1. hexagonal CaCr2BiPt2Rh2 (P63/mmc): ML-r²SCAN reflectance at 633 nm 55.8 %
2. hexagonal Zr6CoAg2 (P-62m): ML-r²SCAN reflectance at 633 nm 58.0 %
3. trigonal La3YZr4Sb3AsP4 (P-3m1): ML-r²SCAN reflectance at 633 nm 39.1 %
4. tetragonal Y3Ru3W2 (I41/amd): ML-r²SCAN reflectance at 633 nm 56.2 %
5. tetragonal Sr2PdF4Ga3 (P-4m2): ML-r²SCAN reflectance at 633 nm 53.3 %
6. tetragonal Nb2Rh9Ga (P4/mmm): ML-r²SCAN reflectance at 633 nm 63.2 %
7. cubic YWGa4 (F-43m): ML-r²SCAN reflectance at 633 nm 51.7 %
8. Sr3Au2Zn (P4/mmm): ML-r²SCAN reflectance at 633 nm 61.6 %